crystal & symmetry & system & theory & remark & result \\
\hline
monoclinic BaY4Si5O17 & P21/m & K-for-Ba substitution & ML-r2SCAN with HSE06 band edges & further charges may be stable & donor level (0/+) above E_v 0.4 eV \\
Mg5TeSe4 & I-4 & (210) surface & ML-r²SCAN & - & IP 6.3 eV \\
tetragonal Mn-Al-Cu compound Mn5Al5Cu6 & P4/mmm & - & ML-r²SCAN & - & estimated electronic band gap 0.0 eV \\
LiCu2PS4 & I-42m & interstitial S & ML-r2SCAN with HSE06 band edges & further charges may be stable & donor level (0/+) above E_v 0.5 eV \\
cubic indium iridium tungsten carbide InIr4W5C5 & Pm-3m & - & ML-r2SCAN, quasi-harmonic to first order & - & r²SCAN orientation-averaged coefficient of linear thermal expansion at 300 K 6 ppm/K \\
tetragonal GeO2(101)/hexagonal InN(11-20) junction, fit 2 & - & - & ML-r2SCAN+rVV10 & this method failed a lab check & work of separation (WoS) 1.3 J m-2 \\
triclinic gadolinium metaborate (GdB3O6) & P-1 & - & ML-HSE & - & high-frequency dielectric constant 2.8 \\
amorphous Ge40As11Ba30Se19 & - & - & ML-r2SCAN+rVV10 & a learned potential made the glass & mass density 5.1 g/cm³ \\
cubic Sr-Ru compound SrRu2 (1 0 0) surface & Fd-3m & - & ML-r²SCAN & - & specific surface energy 1.1 J m-2 \\
rhombohedral indium calcium protactinium sulfide In3Ca3PaS8 & R-3m & - & ML-r2SCAN+rVV10 & - & m_h 1.2 m0 \\
rhombohedral Hf-V-W-Re compound HfVW3Re & R3m & - & ML-GGA-PBEsol & - & G-modulus 89 GPa \\
hexagonal ScTeB4 & P6/mmm & - & ML-r²SCAN & - & room-temperature resistivity 17 μΩ cm \\
Mo(111)/1L HfS2 junction & - & - & ML-r2SCAN+rVV10 with HSE06 band edges & this method failed a lab check & n-type barrier height 0.4 eV \\
trigonal indium gallium selenide InGa2Se4 & P-3m1 & - & ML-r²SCAN & - & m_e* 0.17 m0 \\
tetragonal CaHf5Zr5Ga8Cu & I4/mmm & - & ML-r²SCAN & - & K_0 109 GPa \\
monoclinic ZnV2O6(10-1)/SiO2(100) [P41212] junction & - & - & ML-r2SCAN+rVV10 & this method failed a lab check & work of separation (WoS) 2.1 J m-2 \\